Neural-network predictions.

ML-r2SCAN meta-GGA run on glassy K0.61Ge0.39OxNy (N/(N+O) = 0.52) (remark: a learned potential made the glass) finished: static relative permittivity = 10.0
ML-r2SCAN meta-GGA run on glassy Sn0.59Ga0.25Ge0.11In0.05O1.85 (remark: a learned potential made the glass) finished: static relative permittivity = 13.5
ML-r2SCAN meta-GGA run on glassy Hf0.67Zr0.22Ti0.11O2 (remark: a learned potential made the glass) finished: static relative permittivity = 21.0
ML-r2SCAN meta-GGA run on glassy Hf0.53Ta0.24La0.23O2.005 (remark: a learned potential made the glass) finished: static relative permittivity = 20.5
ML-r2SCAN meta-GGA run on glassy Y0.74Li0.26O1.24 (remark: a learned potential made the glass) finished: static relative permittivity = 16.6
ML-r2SCAN meta-GGA run on glassy Si0.85Al0.09W0.06O2.015 (remark: a learned potential made the glass) finished: static relative permittivity = 4.16
ML-r2SCAN meta-GGA run on amorphous In30S24Te13Si33 (remark: a learned potential made the glass) finished: static relative permittivity = 19.9
ML-r2SCAN meta-GGA run on amorphous In55Ag31Si9Hf5 oxide (remark: a learned potential made the glass) finished: static relative permittivity = 15.9